Au3Sn6Nb2Ba6 [C2/m]; ML-DFT (r2SCAN); hydrostatic bulk modulus 38 GPa
W4U2Si5 [Ibam]; ML-DFT (r2SCAN); hydrostatic bulk modulus 187 GPa
Sr3Ca3(AsO4)4 [C2/c]; ML-DFT (r2SCAN); hydrostatic bulk modulus 72 GPa
Ag2MoO4 [C2/m]; ML-DFT (r2SCAN); hydrostatic bulk modulus 55 GPa
Pb3Pd2Ca [P6/mmm]; ML-DFT (r2SCAN); hydrostatic bulk modulus 66 GPa
CuPt3Mg3 [P-6m2]; ML-DFT (r2SCAN); hydrostatic bulk modulus 125 GPa
Sn2CrZr6 [P-62m]; ML-DFT (r2SCAN); hydrostatic bulk modulus 99 GPa
LaRu2PPt [Cmcm]; ML-DFT (r2SCAN); hydrostatic bulk modulus 172 GPa
Rb3SbS4 [Pnma]; ML-r²SCAN+rVV10; hydrostatic bulk modulus 20 GPa
IrPdCa [Pmc2_1]; ML-DFT (r2SCAN); hydrostatic bulk modulus 130 GPa
MgNi2P2 [I4/mmm]; ML-DFT (r2SCAN); hydrostatic bulk modulus 142 GPa
Cd4Sc3 [Cmcm]; ML-DFT (r2SCAN); hydrostatic bulk modulus 68 GPa